LaWB2(0 1 1) slab (space group Amm2) / ML-BEEF-vdW, on RPBE's structures / E_ads(H) from BEEF-vdW -0.93 eV
Ga8Fe32MoW7(0 0 1) slab (space group Immm) / ML-r²SCAN / surface energy σ 2.30 J/m^2
BaMgMoF7 (space group P21/c) / ML-r2SCAN+U / m_h 32 m_e
FeZn5 (space group R-3m), Fe and Zn on each other's sites, charge: 0 / ML-r²SCAN / ΔE for site exchange of a nearby atom pair 0.10 eV
Ba2SrBi3Se6F3 (space group P-3m1) / ML-HSE / estimated bandgap energy 1.27 eV
Sc2GaPN4 (space group Pmn21), Ga_{N} center / ML-DD-RSH-CAM (remark: further charges may be stable) / (1+/0) donor level above the valence band 1.68 eV
amorphous SiO2/HfO2 with an oxide layer of 50% Be and 50% Y / ML-r²SCAN (remark: a learned potential made the glass; this method failed a lab check; the HfO2 is largely crystalline) / shift in threshold voltage -0.192 V
P4/nmm CaHBr(001)/Fm-3m Cs2PbCl6(110) junction / ML-r2SCAN+rVV10 with HSE06 band edges / valence band lineup (CaHBr measured from Cs2PbCl6) 1.25 eV
P-3m1 La2O3(0001)/Fm-3m GeTe(100) junction / ML-r2SCAN+rVV10 with HSE06 band edges / valence band lineup (La2O3 measured from GeTe) -3.07 eV
Ca2Ti6O11N2 (space group P1) / ML-r²SCAN / optical dielectric constant 5.44
GaAl3N4 (space group Pm), Fe on Al's site / an ML model of the study of a defect (r2SCAN, against HSE06's band edges) (remark: further charges may be stable) / ΔE_f of the defect at midgap under optimal growth conditions for its formation 1.50 eV
C3H14Cl5N (space group Cc) / ML-r2SCAN+rVV10 / enthalpy of formation -0.43 eV atom⁻¹
BaCu2Al (space group R-3m), Ba and Cu on each other's sites, charge: 0 / ML-r²SCAN / ΔE for site exchange of a nearby atom pair 3.59 eV
Zn2SnGeN4 (space group Pmn21), (010) surface / ML-RPBE / RPBE-calculated hydrogen adsorption energy ΔE_H* -0.26 eV
interface of In0.1875Al0.125Ga0.6875As0.9375P0.0625 with Al0.1875Ga0.8125As0.75Sb0.25 (substrate: InAs(001)) / ML-HSE06 + spin-orbit coupling (remark: this method failed a lab check) / conduction band lineup (Al0.1875Ga0.8125As0.75Sb0.25 measured from In0.1875Al0.125Ga0.6875As0.9375P0.0625) 0.19 eV
ZrO2(001) (baddeleyite structure) with a Cu(001) overlayer / ML-r2SCAN+rVV10 (remark: this method failed a lab check) / work of separation 1.20 J/m^2
1L-HfS2/Zn(10-10) / ML-r2SCAN+rVV10 / rigid work of separation 0.43 J/m^2
IrSi/GaN(0001) Schottky contact / ML-r²SCAN / interfacial energy per unit area (γ_int) 1.48 J/m^2
CuCd2YTe4 (space group I-42m) / ML-r2SCAN+rVV10 / mean κ_lat at 300 K with no phonon–isotope scattering (r2SCAN phonon BTE) 1.54 W/(m K)
TiVO4(NO3) (space group C2/c) / ML-G0W0 with spin-orbit coupling / estimated bandgap energy 4.20 eV
Sr2CaP2 (space group Ibam) / ML-r2SCAN+rVV10 / shear modulus of elasticity 20.3 GPa
I4/mcm Hf2Si(101) on I-42d CuGaS2(110) / ML-r2SCAN+rVV10 (remark: this method failed a lab check) / work of separation 2.22 J/m^2
ZrCr2/Si(110) Schottky contact / ML-r²SCAN / interfacial energy per unit area (γ_int) -0.28 J/m^2
Pm-3m HfRu(110)/Pnma Rb2ZnCl4(001) stack / ML-r2SCAN+rVV10 with HSE06 band edges (remark: this method failed a lab check) / Schottky barrier to the conduction band 0.92 eV